{"formula": "Na4BeSn2Sb2F24", "sg": "R-3", "xc": "ML-hybrid DFT (HSE06)", "predicted energy gap [eV]": 7.18}